# A fitted model's guesses (not calculations)

## CaZn₃Mo₄O₁₆ (I4₁32, #214)
ML-r2SCAN results
bulk modulus: 68 GPa

## Ba₂LaScGaCoO₈ (P2₁2₁2₁, #19)
ML-HSE06 results
electronic permittivity: 4.27

## MgRhIrSn (F4̄3m, #216)
ML-r²SCAN, from the Fermi surface results
mean plasma frequency: 4.59 eV

## amorphous HfO₂ with a crystalline Hf₃TiC₄ overlayer
ML-r2SCAN results
remark: a learned potential made the glass
unrelaxed work of separation: 1.95 J/m²